Surrogate-model predictions

Q: What does ML-estimated DFT-HSE06 give for hafnium-site iron neighboring hafnium-site yttrium (Fe_Hf–Y_Hf) in baddeleyite-type HfO2 (remark: shallow levels aren't counted)?
A: The donor level (0/+1) above Ev is 0.49 eV.

Task: estimate the estimated DFT-HSE06 result for aluminum-site beryllium neighboring aluminum-site strontium (Be_Al–Sr_Al) in wurtzite AlN [P63mc] (remark: shallow levels aren't counted).
Answer: double acceptor level (-2/-1) above Ev 2.25 eV